Surrogate-model predictions

ML-r²SCAN+rVV10 run on rhombohedral RbYS2(10-14) grown on cubic SrF2(110) finished: ideal work of separation (W_sep) = 0.8 J/m^2
ML-r²SCAN+rVV10 run on orthorhombic HfSi(110) grown on hexagonal NbN(10-10) finished: ideal work of separation (W_sep) = 2.09 J/m^2